Surrogate-model predictions

| Compound | Space group | System | Functional | Result |
|---|---|---|---|---|
| rutile SnO2 | P42/mnm | Sr_Sn-N_i pair | ML-predicted HSE06 | fixed-charge binding energy for Sr_Sn(-2) + N_i(+2) → Sr_Sn–N_i(0) 2.46 eV |
| litharge-type SnO | - | Sn interstitial and Cl occupying one O site side by side | ML-HSE06 | neutral binding energy -0.09 eV |
| bixbyite In2O3 | - | Be substituting for In with Ta occupying one In site as its nearest neighbour | ML-predicted HSE06 | charge-neutral pair binding energy 2.48 eV |
| alpha-quartz GeO2 | - | Na_Ge-S_O pair | ML-predicted HSE06 | binding energy (positive if they attract) (Na_Ge(+1) + S_O(+1) → Na_Ge–S_O(+2)) 5.36 eV |
| zinc-blende ZnS | F-43m | complex of an Ag atom occupying a Zn site and substitutional Li on the Zn sublattice | ML-estimated HSE06 | complex binding energy for total charge -2 -0.4 eV |
| HfZrO4 | Pc | Al on Zr's site next to Br on O's site, an ordered alloy | estimated HSE06 | charge-conserving binding energy for Al_Zr(0) + Br_O(+3) → Al_Zr–Br_O(+3) 1.47 eV |
| wurtzite GaN | - | Ba in place of one Ga atom next to substitutional Ca on the Ga sublattice | ML-HSE06 | binding energy (positive if they attract) (Fermi level at the valence band's top) 0.67 eV |
| hexagonal La2O3 | - | nearest-neighbor pair of a fluorine atom at an interstitial site and carbon substituting for lanthanum | ML-estimated HSE06 | binding energy (attraction positive) for C_La(-3) + F_i(-1) → C_La–F_i(-4) 0.33 eV |
| zinc-blende CdTe | F-43m | Sr on the Cd sublattice as a nearest neighbour of a single N interstitial | ML-estimated HSE06 | binding energy (positive if they attract) (Sr_Cd(0) + N_i(+1) → Sr_Cd–N_i(+1)) 0.34 eV |
| bulk hexagonal BN | - | Be_B substitutional defect as a nearest neighbour of Hf substituting for B | ML-HSE06 | binding energy for Be_B(-1) + Hf_B(-1) → Be_B–Hf_B(-2) -0.18 eV |
| germanium | - | 1NN complex of a single H interstitial with a single Br atom replacing Ge | ML-estimated HSE06 | binding energy for Br_Ge(+1) + H_i(-1) → Br_Ge–H_i(0) 1.46 eV |
| bixbyite Sc2O3 | - | Be interstitial and the Ni_i defect side by side | ML-HSE06 | energy released by the reaction Be_i(0) + Ni_i(0) → Be_i–Ni_i(0) 0.64 eV |
| zinc-blende GaAs | - | H interstitial beside Na at a Ga site | surrogate HSE06 | equilibrium binding energy at the conduction band's bottom 0.42 eV |
| diamond cubic Si | Fd-3m | Te substituting for Si paired with the Mn interstitial at nearest-neighbour distance | ML-estimated HSE06 | binding energy (positive if they attract) (Te_Si(0) + Mn_i(0) → Te_Si–Mn_i(0)) 0.8 eV |
| α-Al2O3 | - | one Fe atom in place of a host Al atom in the first coordination shell of the Ti_Al substitutional defect | estimated HSE06 | binding energy of the pair in charge state +1 0.1 eV |
| 4H-SiC | - | beryllium replacing a carbon atom paired with a fluorine atom at an interstitial site | estimated HSE06 | complex binding energy, Be_C(0) + F_i(+1) → Be_C–F_i(+1) 3.2 eV |
| C | Fd-3m | Al on C's site next to interstitial vanadium (V, which isn't a vacancy) | surrogate DFT-HSE06 | E_bind (Al_C (q = -1) + vanadiumᵢ (q = +1) ⇌ (Al_C–vanadiumᵢ) (q = 0), positive = bound) 2.06 eV |
| wurtzite AlN | P63mc | As on the N site paired with Ga replacing an Al atom | surrogate HSE06 | association energy for As_N(+2) + Ga_Al(0) → As_N–Ga_Al(+2) 0.29 eV |
| Si2N2O | Cmc21 | nearest-neighbor pair of Li on the Si site and substitutional F on the O sublattice | ML-predicted HSE06 | complex binding energy with E_F at the conduction band's bottom -0.88 eV |
| monoclinic ZrO2 | - | complex of an O vacancy and a vacancy on the Zr site | ML-predicted HSE06 | binding energy with pair and constituents neutral 5.96 eV |
| 2H-WSe2 | P63/mmc | Re on W's site next to interstitial W | ML-estimated HSE06 | binding energy for Re_W(0) + W_i(-1) → Re_W–W_i(-1) 0.86 eV |
| monoclinic HfO2 | - | substitutional tungsten on the hafnium sublattice paired with tungsten substituting for hafnium | ML-predicted HSE06 | fixed-charge binding energy (q = -3) 0.33 eV |
| rhombohedral LaAlO3 | - | Fe-on-La substitution next to F at a site normally held by O | estimated HSE06 | binding energy of the neutral pair 3.09 eV |
| SiGe, ordered as zinc blende (the real alloy is random) | - | C_Si-Mg_Si pair | ML-HSE06 | reaction energy gain for C_Si(0) + Mg_Si(0) → C_Si–Mg_Si(0) 0.35 eV |